Estimates for ideal, clean interfaces

Calculations on the monoclinic BiVO4(010)/hexagonal Li3As(0001) interface with surrogate r2SCAN+rVV10 yield a W_sep of 1.05 J/m^2. Calculations on the monoclinic TaSe3(10-1)/hexagonal NiSb(0001) interface with surrogate r2SCAN+rVV10 yield a W_sep of 1.31 J/m^2. With surrogate r2SCAN+rVV10, we obtain for Pt3Sn(111) on ReB2(11−20) (rhenium diboride structure) (remark: this method has passed no lab check, and failed one on pairs that react) a W_sep of 3.91 J/m^2. With surrogate r2SCAN+rVV10, we obtain for the face-centered cubic Au(111)/α-V3S(110) interface a W_sep of 2.43 J/m^2.